Estimates for ideal, clean interfaces

FePd(101) on IrO2(110) by surrogate r2SCAN+rVV10 → work of separation 2.81 J/m²